Estimates from a network trained on simulations for real and hypothetical materials (not first-principles results):

According to ML-r²SCAN, Ti2RuIr2GeSi (#24) has a bulk elastic modulus of 229 GPa.
At the ML-HSE06+D3 level, InY2S4I (#12) shows a ΔE_f of -1.71 eV per atom.
According to ML-r2SCAN+rVV10, Ti8C5(0001) grown on Mo(110) (remark: this method failed a lab check) has a work of separation W_sep of 5.40 J m⁻².
At the ML-r²SCAN level, ScTaN2 (#166) shows an electron-phonon resistivity at 300 K of 24.2 uOhm cm.
At the ML-r²SCAN level, a (01-11)-oriented surface of Hf2Zr4TiCo3Si6 (#166) shows a vacuum work function of 3.91 eV.
According to ML-r2SCAN+rVV10, a-La18S63Sb19 (remark: a learned potential made the glass) has an elastic modulus (E) of 31.4 GPa.
At the ML-r2SCAN with HSE06 band edges level, the Au2Bi/GaAs(001) interface (remark: this method failed a lab check) shows an n-SBH of 0.77 eV.
According to ML-r²SCAN, fergusonite NdNbO4 has an electronic dielectric constant of 4.46.
At the ML-HSE06 level, MnH2CPO6 (#12) shows an estimated energy gap of 4.50 eV.
At the ML-r²SCAN level, the neutral barium vacancy in BaLuHO2 (#1) (under barium-rich conditions) shows a defect formation energy of 6.45 eV.
According to ML-r2SCAN+rVV10, Fm-3m TaN(100) on Pa-3 MgTe2(100) (remark: this method failed a lab check) has a work of separation W_sep of 1.12 J m⁻².
At the ML-r²SCAN level, RbIn(CO3)2 (R-3) shows an electronic dielectric constant of 2.61.